Surrogate-model predictions

Task: estimate the ML-predicted r²SCAN+rVV10 result for P6/mmm BaAg5(0001) on Pm-3m TiRe(111).
Answer: work of interfacial separation 2.7 J m⁻²

Q: What does ML-predicted r²SCAN+rVV10 give for hexagonal TaB2(10-12) deposited on hexagonal C(0001)?
A: The work of interfacial separation is 1.01 J m⁻².

Q: What does ML-predicted r²SCAN+rVV10 give for hexagonal ZrNi3(10-11) deposited on orthorhombic KCuO2(110) (remark: this method failed a lab check: work of separation)?
A: The work of interfacial separation is 1.84 J m⁻².

Q: What does ML-predicted r²SCAN+rVV10 give for I-42m Cu2CdSiTe4(001) on Fm-3m Cs2GeF6(110)?
A: The work of interfacial separation is 0.19 J m⁻².

Task: estimate the ML-predicted r²SCAN+rVV10 result for Fm-3m NaCl(100) on C2/m BiSe2(100).
Answer: work of interfacial separation 0.25 J m⁻²

Q: What does ML-predicted r²SCAN+rVV10 give for P6/mmm HfB2(10-11) on Fm-3m ThSe(100)?
A: The work of interfacial separation is 2.1 J m⁻².

Task: estimate the ML-predicted r²SCAN+rVV10 result for rhombohedral KNdS2(10-11) deposited on cubic BaF2(111).
Answer: work of interfacial separation 0.48 J m⁻²

Task: estimate the ML-predicted r²SCAN+rVV10 result for tetragonal BaWO4(101) deposited on tetragonal KrF2(101).
Answer: work of interfacial separation 0.25 J m⁻²

Task: estimate the ML-predicted r²SCAN+rVV10 result for hexagonal NbN(10-12) deposited on hexagonal NbSi2(0001).
Answer: work of interfacial separation 3.65 J m⁻²

Q: What does ML-predicted r²SCAN+rVV10 give for AuCu3-type TmIn3(100) deposited on hexagonal Re(0001)?
A: The work of interfacial separation is 3.27 J m⁻².

Task: estimate the ML-predicted r²SCAN+rVV10 result for rhombohedral LaAlO3(10-14) deposited on tetragonal Ba3SiO5(112).
Answer: work of interfacial separation 0.68 J m⁻²

Task: estimate the ML-predicted r²SCAN+rVV10 result for fcc Ni(110) deposited on fcc Th(111).
Answer: work of interfacial separation 4.27 J m⁻²